C32H32P2O3 in #167; ML-r²SCAN with spin–orbit coupling; spin splitting of the conduction band: 0 meV
CdAl2Te3Se in #1; ML-r²SCAN with spin–orbit coupling; spin splitting of the conduction band: 0 meV
gallium chromium oxide GaCrO3 in #155; ML-r²SCAN with spin–orbit coupling; spin splitting of the conduction band: 0 meV
rubidium mercury tin sulfide Rb2Hg3Sn2S8 in #2; ML-r²SCAN with spin–orbit coupling; spin splitting of the conduction band: 0 meV
calcium tin oxide Ca3Sn2O7 in #60; ML-r²SCAN with spin–orbit coupling; spin splitting of the conduction band: 0 meV
magnesium gallium tantalum oxide Mg2GaTaO6 in #12; ML-r²SCAN with spin–orbit coupling; spin splitting of the conduction band: 0 meV
Zn2PCl in #122; ML-r²SCAN with spin–orbit coupling; spin splitting of the conduction band: 0 meV
Li4H2SrN2S2 in #15; ML-r²SCAN with spin–orbit coupling; spin splitting of the conduction band: 0 meV
rubidium strontium uranium oxide Rb4SrU3O12 in #229; ML-r²SCAN with spin–orbit coupling; spin splitting of the conduction band: 0 meV
CsInSePd in #156; ML-r²SCAN with spin–orbit coupling; spin splitting of the conduction band: 1 meV
C11H13N3O9Zn in #2; ML-r²SCAN with spin–orbit coupling; spin splitting of the conduction band: 0 meV
Ag2In2TeS3 in #5; ML-r²SCAN with spin–orbit coupling; spin splitting of the conduction band: 4 meV
potassium gallium hydride KGaH2 in #62; ML-r²SCAN with spin–orbit coupling; spin splitting of the conduction band: 0 meV
rubidium osmium iodide Rb6OsI10 in #2; ML-r²SCAN with spin–orbit coupling; spin splitting of the conduction band: 0 meV
intermetallic Hf3Pd3Bi4 in #220; ML-r²SCAN with spin–orbit coupling; spin splitting of the conduction band: 2 meV
Ca5TiN4Br2 in #38; ML-r²SCAN with spin–orbit coupling; spin splitting of the conduction band: 0 meV
CsNaMoS4 in P21/m; ML-r²SCAN with spin–orbit coupling; spin splitting of the conduction band: 0 meV
Ra2ScO3Br in #129; ML-r²SCAN with spin–orbit coupling; spin splitting of the conduction band: 0 meV
K2Cu2SnTeS3 in #5; ML-r²SCAN with spin–orbit coupling; spin splitting of the conduction band: 1 meV
Sr7Ca12Te11Se7S in #33; ML-r²SCAN with spin–orbit coupling; spin splitting of the conduction band: 0 meV
KBi(SeO4)2 in #155; ML-r²SCAN with spin–orbit coupling; spin splitting of the conduction band: 93 meV
yttrium aluminum sulfide YAl3S6 in #11; ML-r²SCAN with spin–orbit coupling; spin splitting of the conduction band: 0 meV
FrZn3InS5 in P1; ML-r²SCAN with spin–orbit coupling; spin splitting of the conduction band: 0 meV
In2GaAlTe4 in I-4; ML-r²SCAN with spin–orbit coupling; spin splitting of the conduction band: 9 meV